ML estimates for known or invented materials

When BaCaY₂S₅ (P3m1, no. 156) is calculated with ML-r2SCAN meta-GGA, the electron density of states mass is 0.95 m_e.